Surrogate-model predictions

At the ML-HSE level, Al on Sn's site next to interstitial Li in α-SnO [P4/nmm] shows a binding energy (EF at midgap, energy cost of separating the pair) of 0.41 eV.
According to estimated HSE, silver substituting for hafnium next to a missing hafnium atom in m-HfO₂ (remark: shallow levels aren't counted) has a (1-/2-) double acceptor level above the valence band of 1.78 eV.
According to estimated HSE, sulfur substituting for nitrogen next to carbon at an interstitial site in wurtzite GaN [P6₃mc] (remark: shallow levels aren't counted) has a (3+/2+) triple donor level above the valence band of 0.67 eV.
According to ML-predicted HSE, vacancy-assisted diffusion of substitutional silicon on zinc sites in zinc blende ZnS (q = -2) has a migration barrier of 1.73 eV.
According to estimated r²SCAN, vacancy-assisted diffusion of substitutional zirconium on zinc sites in wurtzite ZnO (q = -2) has a migration barrier of 1.35 eV.
According to ML-HSE, silver substituting for zirconium next to iron substituting for hafnium in HfZrO₄ [Pc] (an ordered alloy) has a binding energy ((Ag_Zr–Fe_Hf)³⁻ formed from Ag_Zr²⁻ + Fe_Hf¹⁻, energy cost of separating the pair) of 0.12 eV.
At the surrogate HSE level, hafnium substituting for yttrium next to manganese at an interstitial site in bixbyite Y₂O₃ shows a binding energy (EF at midgap, energy cost of separating the pair) of -0.03 eV.
At the ML-HSE level, tellurium substituting for oxygen next to hydrogen at an interstitial site in beta-Ga₂O₃ [C2/m] (remark: shallow levels aren't counted) shows a (3+/1+) transition level above the valence band of 1.31 eV.
According to estimated HSE, a substitutional aluminum dopant next to a substitutional gallium dopant in diamond (C) (remark: shallow levels aren't counted) has a (1-/2-) double acceptor level above the valence band of 4.55 eV.
At the estimated HSE level, carbon substituting for oxygen next to iron substituting for lanthanum in rhombohedral perovskite LaAlO₃ shows a binding energy ((C_O–Fe_La)²⁻ formed from C_O¹⁻ + Fe_La¹⁻, energy cost of separating the pair) of 0.83 eV.
According to ML-estimated HSE, Au on Si's site next to Pt on Si's site in diamond cubic Si [Fd-3m] (remark: shallow levels aren't counted) has a (1+/0) donor level above the valence band of 0.31 eV.
According to ML-HSE, silver substituting for silicon next to palladium substituting for silicon in 3C-SiC (remark: shallow levels aren't counted) has a (1-/2-) double acceptor level above the valence band of 1.34 eV.
At the ML-HSE level, rhenium substituting for molybdenum next to tantalum substituting for molybdenum in molybdenite (MoS₂) [P6₃/mmc] shows a binding energy (neutral defects, energy cost of separating the pair) of 1.37 eV.
At the estimated HSE level, a missing silicon atom next to vanadium at an interstitial site in Si₂N₂O [Cmc2₁] (remark: shallow levels aren't counted) shows a (1-/2-) double acceptor level above the valence band of 3.52 eV.
According to ML-r²SCAN, vacancy-assisted diffusion of substitutional carbon on nitrogen sites in β-Si₃N₄ (q = 0) has a migration barrier of 5.04 eV.
At the estimated HSE level, sulfur substituting for oxygen next to tin substituting for indium in bixbyite In₂O₃ [Ia3̄] shows a binding energy ((S_O–Sn_In)³⁺ formed from S_O²⁺ + Sn_In¹⁺, energy cost of separating the pair) of -0.85 eV.